Estimates for ideal, clean interfaces

formula; method; remark; work of separation [J/m²]
copper dialuminide (211)/YCuS2(100) interface; ML-r2SCAN+rVV10; this method failed a lab check: work of separation; 0.94
Pnnm RuSb2(110) on Pnma Ca2Ge(001); ML-r2SCAN+rVV10; -; 1.34
beryllium(0001)/Pd3Te2(110) interface; ML-r2SCAN+rVV10; -; 2.4
vanadium diboride (10-11)/Zr5Te4(110) interface; ML-r2SCAN+rVV10; -; 1.57
HoHg(100)/Co2AlSi2(01-11) interface; ML-r2SCAN+rVV10; -; 3.17
zinc selenide (100)/rubidium auride (110) interface; ML-r2SCAN+rVV10; -; 0.82
Pnma Ni2Si(101) on Fm-3m Au(111); ML-r2SCAN+rVV10; -; 2.71
K(110) on N-ended TaN(0001) (tungsten carbide structure); ML-r2SCAN+rVV10; this method has passed no lab check, and failed one on pairs that react; 2.01
MgCu2(111)/tungsten mononitride (10-10) interface; ML-r2SCAN+rVV10; -; 1.93
Bi4Se3(0001)/terbium vanadate (100) interface; ML-r2SCAN+rVV10; this method failed a lab check: work of separation; 0.37
R-3m RbLaO2(10-14) on P42/mnm CoF2(100); ML-r2SCAN+rVV10; -; 0.61
palladium diantimonide (111)/CuNbO3(021) interface; ML-r2SCAN+rVV10; this method failed a lab check: work of separation; 1
cobalt disilicide (111)/BaMg2P2(0001) interface; ML-r2SCAN+rVV10; this method failed a lab check: work of separation; 1.37
Sr3SnO(110)/cadmium diphosphide (100) interface; ML-r2SCAN+rVV10; this method failed a lab check: work of separation; 1.04
Ce(001) on AlN(10−10) (wurtzite structure); ML-r2SCAN+rVV10; this method failed its lab check; 2.24
BaAu2P4(001)/hafnium silicate (101) interface; ML-r2SCAN+rVV10; -; 0.97
lanthanum monotelluride (100)/magnesium telluride (10-10) interface; ML-r2SCAN+rVV10; this method failed a lab check: work of separation; 0.5
P-6m2 LiPd(10-10) on I4/mmm In(110); ML-r2SCAN+rVV10; -; 2.71
ruthenium diboride (100)/hafnium dodecaboride (111) interface; ML-r2SCAN+rVV10; -; 4.68
bismuth niobate (010)/tetragonal barium titanate (210) interface; ML-r2SCAN+rVV10; -; 0.85
vanadium monoboride (010)/SrMg(110) interface; ML-r2SCAN+rVV10; -; 2.09
Ce(001) on LiTaO3(10−10) (lithium niobate structure); ML-r2SCAN+rVV10; this method failed a lab check: a work of adhesion's change between two substrates; 1.79
Pm-3m BaMoO3(111) on Pnma K2SO4(100); ML-r2SCAN+rVV10; this method failed a lab check: work of separation; 0.86
iridium monosilicide (101)/YMg(110) interface; ML-r2SCAN+rVV10; -; 3.23